Surrogate-model predictions

At the ML-DFT-HSE06 level, Hf-site Lu neighboring O-site C (Lu_Hf–C_O) in o-HfO2 in Pca21, No. 29 shows an Eb (C_O^+2 + Lu_Hf^-1 → (C_O–Lu_Hf)^+1, isolated defects minus complex) of 0.6 eV.